## CuZnSi$_{2}$P$_{4}$ [I-4]
ML-HSEsol, of the electrons alone, at long wavelengths results
optical refractive index: 3.38